# A fitted model's guesses for materials that may not exist (not first-principles results)

At the ML-PBEsol level, monoclinic CaTi2VP2 (P2_1/m, no. 11) shows a bulk modulus B of 114 GPa. According to ML-r²SCAN, orthorhombic NbMo2In6 (C222, no. 21) has a bulk modulus B of 113 GPa.